| Formula | Functional | Remark | Vth change [V] |
|---|---|---|---|
| a-SiO2/a-HfO2 interface with TeO_x interlayer (Te dose 10.9×10¹⁴ cm⁻²) | ML-r²SCAN | a learned potential made the glass; this method failed a lab check; the HfO2 is largely crystalline | -0.913 |
| amorphous SiO2/HfO2 with a mixed-oxide dipole layer (75% Pm, 25% Tc) | ML-r²SCAN | a learned potential made the glass; this method failed a lab check; the HfO2 is largely crystalline | -0.453 |
| amorphous SiO2/HfO2 with a mixed-oxide dipole layer (75% Ti, 25% Lu) | ML-r²SCAN | a learned potential made the glass; this method failed a lab check; the HfO2 is largely crystalline | -0.063 |
| amorphous SiO2/HfO2 with a mixed-oxide dipole layer (75% Lu, 25% Pr) | ML-r²SCAN | a learned potential made the glass; this method failed a lab check; the HfO2 is largely crystalline | -0.337 |
| amorphous SiO2/HfO2 with an oxide layer of 50% Lu and 50% Nd | ML-r²SCAN | a learned potential made the glass; this method failed a lab check; the HfO2 is largely crystalline | -0.416 |
| amorphous SiO2/HfO2 with a mixed-oxide dipole layer (50% P, 50% V) | ML-r²SCAN | a learned potential made the glass; this method failed a lab check; the HfO2 is largely crystalline | -0.387 |
| amorphous SiO2/HfO2 with a mixed-oxide dipole layer (50% Ba, 50% Lu) | ML-r²SCAN | a learned potential made the glass; this method failed a lab check; the HfO2 is largely crystalline | -0.869 |
| amorphous SiO2/HfO2 with an oxide layer of 50% Ra and 50% W | ML-r²SCAN | a learned potential made the glass; this method failed a lab check; the HfO2 is largely crystalline | -0.810 |
| amorphous SiO2/HfO2 with a mixed-oxide dipole layer (75% Sn, 25% Tl) | ML-r²SCAN | a learned potential made the glass; this method failed a lab check; the HfO2 is largely crystalline | -0.335 |
| amorphous SiO2/HfO2 with a mixed-oxide dipole layer (75% In, 25% Hg) | ML-r²SCAN | a learned potential made the glass; this method failed a lab check; the HfO2 is largely crystalline | -0.423 |
| amorphous SiO2/HfO2 with a mixed-oxide dipole layer (75% Ho, 25% V) | ML-r²SCAN | a learned potential made the glass; this method failed a lab check; the HfO2 is largely crystalline | -0.262 |
| amorphous SiO2/HfO2 with an oxide layer of 75% Gd and 25% Sm | ML-r²SCAN | a learned potential made the glass; this method failed a lab check; the HfO2 is largely crystalline | -0.461 |